ML-HSE06 gives V_O^{0} in Ag2Y2CaO5 in Pmmn, no. 59 (O-rich) a formation energy of 3.7 eV.
ML-r2SCAN predicts that Vac_O^{0} in Ni6Fe3V5Mn10O48 in R3m, no. 160 (O-rich) has a formation energy of 0.8 eV.
ML-r2SCAN gives a neutral Zr vacancy in Zr5S8 in R-3m (Zr-rich) a formation energy of 2.2 eV.
ML-r2SCAN predicts that a neutral O vacancy in Sr6MgPu2NbO14 in P4/n (O-rich) has a formation energy of 4.5 eV.
ML-r2SCAN+rVV10 predicts that Vac_O^{0} in Ga7VAl2O16 in C2/m, no. 12 (O-rich) has a formation energy of 3.8 eV.
ML-r2SCAN gives a neutral Hf vacancy in HfTi7N8 in Fm-3m (Hf-rich) a formation energy of 2.6 eV.
ML-r2SCAN gives V_Pd^{0} in Ni5Pd6 in P21/m, no. 11 (Pd-rich) a formation energy of 1.2 eV.
ML-r2SCAN+rVV10 gives a neutral Se vacancy in Sc3AsSe3 in R3c (Se-rich) a formation energy of 3.9 eV.
ML-r2SCAN gives a neutral N vacancy in Zr2N in Pnnm (N-rich) a formation energy of 4.3 eV.
ML-r2SCAN+U predicts that V_O^{0} in TiLa3O4Cl5 in Pnma, no. 62 (O-rich) has a formation energy of 5.8 eV.
ML-r2SCAN gives V_Cl^{0} in GeOCl2 in Pnna, no. 52 (Cl-rich) a formation energy of 2.8 eV.
ML-r2SCAN predicts that V_Co^{0} in Co2Ti4C in Fd-3m, no. 227 (Co-rich) has a formation energy of 1.5 eV.
ML-r2SCAN predicts that V_Pb^{0} in PbScZr in Cmm2, no. 35 (Pb-rich) has a formation energy of 3.4 eV.
ML-r2SCAN gives V_Se^{0} in LiBi3Se2 in P-3m1, no. 164 (Se-rich) a formation energy of 1.8 eV.
ML-r2SCAN predicts that a neutral Zr vacancy in Zr4IrPd3 in Pm (Zr-rich) has a formation energy of 2.8 eV.
ML-r2SCAN predicts that a neutral O vacancy in La4O7 in P-1 (O-rich) has a formation energy of 1.3 eV.
ML-r2SCAN predicts that a neutral O vacancy in Na6Zn6SbO4(AsO4)5 in P1 (O-rich) has a formation energy of 2.0 eV.
ML-r2SCAN predicts that a neutral Se vacancy in Y2GaSe in Cmcm (Se-rich) has a formation energy of 4.8 eV.
ML-r2SCAN predicts that V_La^{0} in RhLa2Te in R-3m, no. 166 (La-rich) has a formation energy of 3.5 eV.
ML-r2SCAN predicts that V_O^{0} in W2ErRbO8 in C2/c, no. 15 (O-rich) has a formation energy of 5.4 eV.
ML-r2SCAN+rVV10 predicts that V_Ge^{0} in Cd2GeS4 in P-1, no. 2 (Ge-rich) has a formation energy of 3.3 eV.
ML-r2SCAN predicts that Vac_Ag^{0} in IrAgGa2V2Ba2O10 in Cmmm, no. 65 (Ag-rich) has a formation energy of 0.0 eV.
ML-r2SCAN predicts that V_O^{0} in scheelite lanthanum niobate (O-rich) has a formation energy of 6.3 eV.
ML-r2SCAN predicts that V_Fe^{0} in IrFeTi in Imma, no. 74 (Fe-rich) has a formation energy of 2.0 eV.